largely disordered BeHf/HfO₂ was studied in ML-r²SCAN (remark: a learned potential made the glass; this method failed a lab check), where its WF_eff equals 3.54 eV.